Estimated by a model fitted to DFT

{"compound": "Pnma GdScO3(100) on P-4m2 Si3Ge(112) [diamond structure (110)]", "method": "ML-r2SCAN+rVV10", "work of separation per unit area [J/m2]": 2.04}
{"compound": "B27-TiB(001)/orthorhombic RuB2(100) junction", "method": "ML-r2SCAN+rVV10", "work of separation per unit area [J/m2]": 4.41}
{"compound": "tetragonal MoO2(100)/1T'-MoTe2(001) junction", "method": "ML-r2SCAN+rVV10", "work of separation per unit area [J/m2]": 0.31}
{"compound": "rhombohedral HgIn(10-14)/rock-salt NdN(100) junction", "method": "ML-r2SCAN+rVV10", "remark": "this method failed a lab check: work of separation", "work of separation per unit area [J/m2]": 1.04}
{"compound": "rhombohedral RbLaO2(10-14)/cubic ScPtSb(110) junction", "method": "ML-r2SCAN+rVV10", "work of separation per unit area [J/m2]": 0.84}
{"compound": "orthorhombic BaAg2(011)/cubic Ar(111) junction", "method": "ML-r2SCAN+rVV10", "remark": "this method failed a lab check: work of separation", "work of separation per unit area [J/m2]": 0.15}
{"compound": "B2 HoMg(100)/cubic AlP(100) junction", "method": "ML-r2SCAN+rVV10", "remark": "this method failed a lab check: work of separation", "work of separation per unit area [J/m2]": 3.16}
{"compound": "fcc Co(110)/tetragonal Nb3Si2(110) junction", "method": "ML-r2SCAN+rVV10", "work of separation per unit area [J/m2]": 5.13}